# Machine-learning estimates for real and hypothetical materials

an ML model of a learned potential gives amorphous silicon-selenium (45 at.% Si and 55 at.% Se) a density ρ of 3.13 g/cc.

ML-DFT (r2SCAN) predicts that As3 Co1 Rh4 Sr2 (P-4m2) has a ΔE_f of -0.72 eV per atom.

ML-r²SCAN+D3 gives amorphous Ge43Ga12Si6S39 (remark: a learned potential made the glass) a formation energy E_f of -0.22 eV per atom.

ML-r²SCAN with HSE06 band edges gives a ZrW2/InAlP2 (001) Schottky contact (remark: this method failed a lab check) a φ_Bn of 0.92 eV.

ML-DFT (r2SCAN) gives an amorphous SiO2/HfO2 stack with a layer of cesium oxide (remark: a learned potential made the glass; this method failed a lab check; the HfO2 is largely crystalline) a V_th shift of -2.185 V.

ML-DFT (r2SCAN) gives N6 Sn2 Sr3 Zr10 (P-42m) a predicted energy gap of 0.00 eV.

ML-DFT (r2SCAN) gives Mg4CuAs (P63mc) a ΔE_f of -0.26 eV per atom.

ML-r²SCAN+U and HSE06 gives Li1 Sc1 Se2 (R-3m) an ε(0) of 19.6.

ML-r²SCAN, quasi-harmonic to first order gives Na4SmAgF8 (C2/c) a direction-averaged linear expansion coefficient α_L(300 K) computed with the r2SCAN functional of 26.0 ppm/K.

ML-HSE06 with spin–orbit coupling predicts that the In0.125Ga0.875As0.25Sb0.75–Hg0.625Zn0.0625Cd0.3125Se heterointerface on a (110) InAs substrate (remark: this method failed a lab check) has a barrier height for electrons going from the first layer to the second layer of -0.81 eV.

ML-HSE06 with spin-orbit coupling where it matters, averaged at 300 K, over all directions predicts that Ag1 Al1 O4 Zn2 (I-42m) has an average hole effective mass (HSE06) of 2.42 m₀.

ML-DFT (r2SCAN) predicts that La5 N1 Se4 (131) (C2/m) has a surface energy γ of 0.55 J/m^2.

ML-DFT (r2SCAN) gives the Lu3Fe/a-HfO2 interface, interfacial oxygen 4.5 nm⁻² (remark: a learned potential made the glass; this method failed a lab check) an effective work function of 3.33 eV.

ML-DFT (r2SCAN) predicts that Al4 Au1 (I4/m) has a shear modulus of 35.8 GPa.

ML-hybrid DFT (HSE06) gives Ba2 Hf1 O6 Ru1 (P21/c) a high-frequency relative permittivity of 5.28.

an ML model of the study of adsorption in HSE06+D4 (starting from r²SCAN+rVV10's structures) predicts that Ni13 Rh2 (1-21) (P-1) has an adsorption energy of sulfur from HSE06 with the D4 dispersion correction of -2.14 eV.

ML-DFT (r2SCAN) gives Cr1 Hf5 Ir4 (P4/mmm) a Drude plasma frequency of 4.37 eV.

ML-r²SCAN with HSE06 band edges gives interstitial H (H(i)) in P2 Zn1 (Pna21) (under the most favorable growth conditions for the defect) (remark: further charges may be stable) a formation energy with the Fermi level at midgap of 1.75 eV.

ML-DFT (r2SCAN) predicts that K1 N2 O6 Rb1 (11-1) (C2/c) has an ionization energy of 6.17 eV.

ML-hybrid DFT (HSE06) gives Cd2 Ga1 Li1 S4 (I-42m) a predicted energy gap of 3.01 eV.

ML-r²SCAN+rVV10 gives Br6 Pd1 Zn2 (1-10) (P-1) (from the bulk band edges) an ionization energy of 6.64 eV.

ML-DFT (r2SCAN) predicts that the (001) surface of Li2ZnSnSe4 (I-42m) (from the bulk band edges) has an ionization energy of 4.94 eV.

ML-DFT (r2SCAN) gives Ba1 In9 Pt2 (11-21) (P6/mmm) a surface energy γ of 0.49 J/m^2.

ML-DFT (r2SCAN) gives the (102) surface of SrSn2Si2 (I4/mmm) a work function of 3.70 eV.

an ML model of a dielectric-dependent hybrid with spin–orbit coupling gives the KNb0.5Sb0.5O3–LaScO3 heterointerface on a (001) Ba0.5Sr0.5Zr0.25Sn0.75O3 substrate (remark: this method failed a lab check) a barrier height for holes going from the first layer to the second layer of -0.14 eV.

ML-r²SCAN+rVV10 gives La1 Sb1 Te3 (Pnma) a hole mass of 0.59 m₀.

ML-DFT (r2SCAN) predicts that Cu4Al amorphous alloy (remark: a learned potential made the glass) has a density ρ of 7.52 g/cc.

ML-DFT (r2SCAN) gives an Yb3Ge5/F-terminated diamond (001) Schottky contact an interfacial energy per unit area (γ_int) of -3.14 J/m^2.

ML-DFT (r2SCAN) gives a CaMg2/SiGe (001) Schottky contact an interfacial energy per unit area (γ_int) of -0.21 J/m^2.

ML-r²SCAN+rVV10 with HSE06 band edges predicts that the 1L WSSe (S side down)/IrTe2 interface (remark: this method failed a lab check) has a φ_Bn of 0.85 eV.

ML-r²SCAN+rVV10 with HSE06 band edges predicts that the 1L SnSe2/ZrSiSe interface (remark: this method failed a lab check) has a φ_Bn of 0.21 eV.

ML-r²SCAN+D4 predicts that C1 I3 Zr2 (40-3) (C2/m) has a work function of 4.15 eV.